Estimated by a model fitted to DFT

At the ML-estimated HSE06 level, the Cr–P complex (Cr(i)–P(Si)) in 4H-carborundum (remark: shallow levels aren't counted) shows an E(2+/3+) - E_VBM of 0.31 eV.

According to surrogate HSE06, the Ni–Ga complex (Ni(i)–Ga(As)) in cubic gallium monoarsenide has an association energy for E_F = E_v + E_g/2 (positive means attraction) of 0.82 eV.

At the ML-HSE06 level, the Zr–As complex (Zr(Y)–As(O)) in bixbyite yttrium sesquioxide shows an association energy for As(O)²⁺ + Zr(Y)⁺ ⇌ (As(O)-Zr(Y))³⁺ (positive means attraction) of -0.01 eV.

According to estimated HSE06, In on Hf's site next to P on Hf's site in monoclinic HfO2 in P21/c (remark: shallow levels aren't counted) has an E(4−/2−) - E_VBM of 5.26 eV.

At the ML-predicted r2SCAN level, I migration by the interstitial mechanism in La2O3 in P-3m1 (hexagonal, charge -1) shows a migration barrier of 0.92 eV.

According to ML-r2SCAN, vacancy-assisted diffusion of substitutional F on As sites in ordered In0.5Ga0.5As in P-4m2, no. 115 (ordered zinc-blende, 3+ charge state) has a migration barrier of 2.17 eV.

According to ML-estimated HSE06, the K–H complex (K(i)–H(i)) in zinc-blende ZnSe in F-43m, no. 216 (remark: shallow levels aren't counted) has an E(0/2+) - E_VBM of 1.24 eV.

At the surrogate r2SCAN level, vacancy-assisted diffusion of substitutional Ba on N sites in tantalum(III) nitride in P-6m2, no. 187 (WC-type) shows a migration barrier of 4.73 eV.

At the estimated HSE06 level, As on O's site next to Be on Sc's site in cubic Sc2O3 in Ia-3 (remark: shallow levels aren't counted) shows an E(−/0) - E_VBM of 3.17 eV.

According to ML-HSE06, the Li–Cd complex (Li(i)–Cd(W)) in 2H-tungsten(IV) sulfide in P6_3/mmc, no. 194 (remark: shallow levels aren't counted) has an E(2−/−) - E_VBM of 0.83 eV.

According to ML-estimated HSE06, Sc on Mo's site next to interstitial Li in 2H-MoS2 in P63/mmc (remark: shallow levels aren't counted) has an E(−/0) - E_VBM of 0.23 eV.

At the ML-estimated HSE06 level, the Nb–Al complex (Nb(Hf)–Al(Si)) in hafnon (hafnium(IV) silicate) shows an association energy for neutral defects (positive means attraction) of 3.67 eV.

According to ML-HSE06, Ti on Zn's site next to interstitial Zn in wurtzite ZnO in P63mc has an association energy for neutral defects (positive means attraction) of -0.06 eV.

According to ML-r2SCAN, interstitial Pt diffusion in lithium metatantalate in R3c, no. 161 (rhombohedral, 2+ charge state) has a migration barrier of 2.16 eV.

According to estimated HSE06, the Na–Li complex (Na(i)–Li(Al)) in wurtzite aluminium nitride in P6_3mc, no. 186 (remark: shallow levels aren't counted) has an E(0/+) - E_VBM of 0.56 eV.

At the surrogate r2SCAN level, vacancy-assisted diffusion of substitutional Cd on Ge sites in germanium(IV) oxide in P4_2/mnm, no. 136 (rutile, 6- charge state) shows a migration barrier of 2.41 eV.

At the estimated HSE06 level, the Cu–Ca complex (Cu(i)–Ca(Zr)) in monoclinic zirconium(IV) oxide in P2_1/c, no. 14 (remark: shallow levels aren't counted) shows an E(−/0) - E_VBM of 2.88 eV.

According to ML-HSE06, interstitial Cu next to interstitial Cu in alpha-Al2O3 in R-3c has an association energy for Cu(i)⁺ + Cu(i)²⁺ ⇌ (Cu(i)-Cu(i))³⁺ (positive means attraction) of -0.32 eV.

At the estimated r2SCAN level, Ge migration by the interstitial mechanism in In2O3 in Ia-3 (bixbyite, charge 0) shows a migration barrier of 1.09 eV.

At the surrogate HSE06 level, the vacancy–Nb complex (V(N)–Nb(Ga)) in wurtzite gallium mononitride (remark: shallow levels aren't counted) shows an E(0/+) - E_VBM of 2.31 eV.

At the ML-predicted HSE06 level, the K–P complex (K(i)–P(Zn)) in zinc-blende ZnTe (remark: shallow levels aren't counted) shows an E(0/2+) - E_VBM of 0.83 eV.

At the estimated HSE06 level, the H–Cr complex (H(i)–Cr(i)) in zirconium(IV) silicate in I4_1/amd, no. 141 shows an association energy for neutral defects (positive means attraction) of 2.4 eV.

According to ML-estimated HSE06, the Si–Ga complex (Si(In)–Ga(P)) in cubic indium monophosphide in F-43m, no. 216 has an association energy for Ga(P)²⁻ + Si(In)⁺ ⇌ (Ga(P)-Si(In))⁻ (positive means attraction) of 1 eV.

At the ML-predicted HSE06 level, the Y–Ta complex (Y(Zn)–Ta(Ga)) in indium gallium zinc oxide in P2/m, no. 10 (an ordered alloy) shows an association energy for n-type limit, E_F = E_c (positive means attraction) of -0.42 eV.

At the ML-predicted HSE06 level, the Se–Sc complex (Se(Si)–Sc(Si)) in elemental silicon-I shows an association energy for Sc(Si)⁻ + Se(Si)²⁺ ⇌ (Sc(Si)-Se(Si))⁺ (positive means attraction) of 1.78 eV.

At the surrogate HSE06 level, Cu on Si's site next to a vacancy of N in Si2N2O in Cmc21 (remark: shallow levels aren't counted) shows an E(2−/−) - E_VBM of 2.96 eV.

According to ML-estimated r2SCAN, interstitial Zn diffusion in strontium titanium trioxide in I4/mcm, no. 140 (tetragonal, 3+ charge state) has a migration barrier of 1.33 eV.

At the ML-estimated HSE06 level, the Ga–Fe complex (Ga(O)–Fe(La)) in rhombohedral perovskite lanthanum aluminium oxide (remark: shallow levels aren't counted) shows an E(3−/2−) - E_VBM of 4.61 eV.

At the ML-predicted HSE06 level, interstitial Pt diffusion in boron nitride in P6_3/mmc, no. 194 (hexagonal, 2+ charge state) shows a migration barrier of 0.63 eV.

According to surrogate r2SCAN, Pd migration by the interstitial mechanism in Si3N4 in P63/m (β-phase, charge +1) has a migration barrier of 0.22 eV.

At the ML-estimated HSE06 level, the H–F complex (H(i)–F(i)) in β-gallium sesquioxide shows an association energy for F(i)⁻ + H(i)⁺ ⇌ (F(i)-H(i))⁰ (positive means attraction) of 0.97 eV.

According to surrogate r2SCAN, interstitial Sn diffusion in tungsten(IV) selenide in P6_3/mmc, no. 194 (bulk 2H, neutral charge state) has a migration barrier of 1.16 eV.